Estimates, from a fitted model

Columns: ML-estimated modulus of rigidity [GPa]; ML-estimated volume per atom [Å³ per atom]; ML-estimated Debye temperature [kelvins]; ML-estimated thermal conductivity κ [W/(m K)]
Zn2S, 28 18.90 300 2.9
Zn2GeS4, 27 21.1 320 3.5
ZrN2, 170 10.11 710 27
AlSiMo, 120 14.27 590 13
Mn9Ir, 80 13.05 400 10
Ba0.82K0.18Fe2As2, 36 20.8 280 2.3
FeAlCu2, 54 12.45 370 41
Mg2Ge0.158Si0.632Sn0.2Sb0.01, 44 22.2 490 3.1
Fe0.96Ir0.04Pd, 69 13.65 340 65
Sr0.15Ca0.85Co1.93As2, 44 16.96 280 14
Tm2Zn2O5, 60 12.71 390 5.4
Mn6O, 75 12.51 440 9
Au0.87Cu0.13, 31 16.38 180 210
NiTa0.4Nb1.6O5.85N0.1, 77 11.18 500 2.4
DySiCSe2, 26 21.2 250 3.4
Ba9Hf3Si2Se19, 20 29.5 190 0.52
Pnma KNaFe2P2O9, 40 12.67 500 3.5
KSrF3, 23 18.83 340 3.2
CuCdFeSe3, 18 23.1 200 2.0
Ge0.39Zr3Si0.61C2, 120 14.94 570 23
Ho2ZnSiRuO8, 69 11.62 450 2.2
CdInKSe3, 12 30.0 160 1.0
Na8S, 3.7 33.9 190 68
Na4IrReO6, 47 11.28 390 3.2
hexagonal YGdGa7 (P63/mmc), 41 19.15 290 19
Nb1.95Sb0.05O5, 57 14.03 440 3.0
RbZnCl3, 7.9 28.2 170 0.72
K3Ca3LaF12, 26 15.89 370 2.0
Ti0.96Hf0.04B1.97, 260 8.65 1100 100
Ca2TiSiS6, 27 21.3 350 1.0
F-43m TiZnNi2Sn2, 55 17.36 330 15
Co3Si7, 80 13.05 590 40